Estimates for ideal, clean interfaces

With ML-r2SCAN+rVV10, we obtain for a Mo(110) [Im-3m]/YOF(01-12) [R-3m] junction (remark: this method failed a lab check: work of separation) a work of separation W_sep of 1.3 J/m².

With ML-r2SCAN+rVV10, we obtain for an InGaP2(112) [P-4m2] [zincblende (110)]/CdTe(110) [F-43m] junction a work of separation W_sep of 0.5 J/m².

With ML-r2SCAN+rVV10, we obtain for a NaRhO2(10-14) [R-3m]/ZnGa2Te4(100) [I-4] junction a work of separation W_sep of 0.5 J/m².

Calculations on a Ti3B4(001) [Immm]/LiI(100) [Fm-3m] junction with ML-r2SCAN+rVV10 (remark: this method failed a lab check: work of separation) yield a work of separation W_sep of 0.6 J/m².

Calculations on a V2C(110) [Pbcn]/InTaO4(010) [P2/c] junction with ML-r2SCAN+rVV10 (remark: this method failed a lab check: work of separation) yield a work of separation W_sep of 3.1 J/m².

With ML-r2SCAN+rVV10, we obtain for an In(001) [I4/mmm]/SrZnF4(001) [I41/a] junction (remark: this method failed a lab check: work of separation) a work of separation W_sep of 0.3 J/m².

Calculations on R-3m RbSmS2(0001) on R-3m NaYS2(0001) with ML-r2SCAN+rVV10 yield a work of separation W_sep of 1.2 J/m².

Calculations on Pmmn Cu3Ge(001) on Fm-3m Th(100) with ML-r2SCAN+rVV10 yield a work of separation W_sep of 2.9 J/m².

With ML-r2SCAN+rVV10, we obtain for Li3PO4(010) covered by Ru(0001) (remark: this method failed a lab check: a work of adhesion's change between two substrates) a work of separation W_sep of 0.8 J/m².

Calculations on WSi2(110) covered by Al3Sc(111) with ML-r2SCAN+rVV10 (remark: this method has passed no lab check, and failed one on pairs that react) yield a work of separation W_sep of 3 J/m².

Calculations on F-43m SiGe(110) on Fm-3m CdF2(110) with ML-r2SCAN+rVV10 yield a work of separation W_sep of 1.9 J/m².

Calculations on Ti-terminated Ti5Si3(0001) covered by CuAu(101) with ML-r2SCAN+rVV10 (remark: this method has passed no lab check, and failed one on pairs that react) yield a work of separation W_sep of 3.4 J/m².